{"compound": "orthorhombic SbSiPdSe₃", "space_group": "P2₁2₁2₁", "system": "silicon monovacancy", "method": "ML-DD-RSH-CAM", "remark": "further charges may be stable", "(0/−) level relative to the valence band maximum [eV]": 0.71}
{"compound": "tetragonal silver aluminum diselenide", "space_group": "I4̄2d", "system": "magnesium replacing aluminum", "method": "ML-r²SCAN with HSE06 band edges", "remark": "further charges may be stable", "(0/−) level relative to the valence band maximum [eV]": 0.19}
{"compound": "LaTaO4", "space_group": "I41/a", "system": "O vacancy", "method": "ML-r²SCAN with HSE06 band edges", "remark": "further charges may be stable", "(0/−) level relative to the valence band maximum [eV]": 5.48}
{"compound": "trigonal BaPdTeO₆", "space_group": "P312", "system": "carbon replacing oxygen", "method": "ML-hybrid DFT (HSE06)", "remark": "further charges may be stable", "(0/−) level relative to the valence band maximum [eV]": 2.69}
{"compound": "orthorhombic tin monotelluride", "space_group": "Pnma", "system": "antisite tin on the tellurium sublattice", "method": "ML-hybrid DFT (HSE06)", "remark": "further charges may be stable", "(0/−) level relative to the valence band maximum [eV]": 0.24}
{"compound": "monoclinic PtN₂S₂", "space_group": "C2/m", "system": "carbon replacing nitrogen", "method": "ML-hybrid DFT (HSE06)", "remark": "further charges may be stable", "(0/−) level relative to the valence band maximum [eV]": 2.05}
{"compound": "orthorhombic CaYCuTeSe₂", "space_group": "Cmcm", "system": "platinum replacing selenium", "method": "ML-hybrid DFT (HSE06)", "remark": "further charges may be stable", "(0/−) level relative to the valence band maximum [eV]": 0.73}
{"compound": "monoclinic Tl₂Ag₂NpS₄", "space_group": "C2/m", "system": "sulfur monovacancy", "method": "ML-r²SCAN with HSE06 band edges", "remark": "further charges may be stable", "(0/−) level relative to the valence band maximum [eV]": 1.36}
{"compound": "orthorhombic germanium monotelluride", "space_group": "Pnma", "system": "germanium monovacancy", "method": "ML-r²SCAN+rVV10 with HSE06 band edges", "remark": "further charges may be stable", "(0/−) level relative to the valence band maximum [eV]": 0.03}
{"compound": "rhombohedral SbSiTe₃", "space_group": "R3̄", "system": "fluorine replacing tellurium", "method": "ML-hybrid DFT (HSE06)", "remark": "further charges may be stable", "(0/−) level relative to the valence band maximum [eV]": 0.55}
{"compound": "orthorhombic ScSbTe₃", "space_group": "Pnma", "system": "tin replacing antimony", "method": "ML-r²SCAN+rVV10 with HSE06 band edges", "remark": "further charges may be stable", "(0/−) level relative to the valence band maximum [eV]": 0.02}
{"compound": "orthorhombic HfSnO₄", "space_group": "Cmmm", "system": "nitrogen replacing oxygen", "method": "ML-r²SCAN with HSE06 band edges", "remark": "further charges may be stable", "(0/−) level relative to the valence band maximum [eV]": 2.28}
{"compound": "NaDySe2", "space_group": "R-3m", "system": "Fe on Dy's site", "method": "ML-r²SCAN+rVV10 with HSE06 band edges", "remark": "further charges may be stable; 4f levels left out", "(0/−) level relative to the valence band maximum [eV]": 1.28}
{"compound": "orthorhombic magnesium orthoborate", "space_group": "Pnnm", "system": "nitrogen replacing oxygen", "method": "ML-r²SCAN with HSE06 band edges", "remark": "further charges may be stable", "(0/−) level relative to the valence band maximum [eV]": 2.99}
{"compound": "tetragonal CdZnS₂", "space_group": "P4̄m2", "system": "chlorine replacing sulfur", "method": "ML-hybrid DFT (HSE06)", "remark": "further charges may be stable", "(0/−) level relative to the valence band maximum [eV]": 2.71}
{"compound": "orthorhombic BaAgP", "space_group": "Cmcm", "system": "antisite silver on the phosphorus sublattice", "method": "ML-DD-RSH-CAM", "remark": "further charges may be stable", "(0/−) level relative to the valence band maximum [eV]": 0.45}
{"compound": "monoclinic Mg₂CdTe₃", "space_group": "Cc", "system": "antisite cadmium on the tellurium sublattice", "method": "ML-r²SCAN+rVV10 with HSE06 band edges", "remark": "further charges may be stable", "(0/−) level relative to the valence band maximum [eV]": 2.27}
{"compound": "SrBi2Ta2O9", "space_group": "Cmc21", "system": "Hf on Ta's site", "method": "ML-hybrid DFT (HSE06)", "remark": "further charges may be stable", "(0/−) level relative to the valence band maximum [eV]": 0.50}
{"compound": "CdTe", "space_group": "F-43m", "system": "N on Te's site", "method": "ML-r²SCAN+rVV10 with HSE06 band edges", "remark": "further charges may be stable", "(0/−) level relative to the valence band maximum [eV]": 0.06}
{"compound": "monoclinic Ba₄Lu₂Si₃Sb₂O₁₈", "space_group": "P2₁/m", "system": "calcium replacing lutetium", "method": "ML-hybrid DFT (HSE06)", "remark": "further charges may be stable", "(0/−) level relative to the valence band maximum [eV]": 0.79}
{"compound": "trigonal FeCoReH₃O₇", "space_group": "P3̄", "system": "hydrogen monovacancy", "method": "ML-r²SCAN with HSE06 band edges", "remark": "further charges may be stable", "(0/−) level relative to the valence band maximum [eV]": 1.61}
{"compound": "monoclinic Si₁₆H₆O₈Pb₂", "space_group": "C2/m", "system": "silicon monovacancy", "method": "ML-hybrid DFT (HSE06)", "remark": "further charges may be stable", "(0/−) level relative to the valence band maximum [eV]": 1.17}
{"compound": "orthorhombic Mg₄Se₃S", "space_group": "Pmn2₁", "system": "fluorine replacing selenium", "method": "ML-r²SCAN+rVV10 with HSE06 band edges", "remark": "further charges may be stable", "(0/−) level relative to the valence band maximum [eV]": 3.32}
{"compound": "orthorhombic Ag₂SnGeS₄", "space_group": "Pmn2₁", "system": "gallium replacing tin", "method": "ML-r²SCAN with HSE06 band edges", "remark": "further charges may be stable", "(0/−) level relative to the valence band maximum [eV]": 0.95}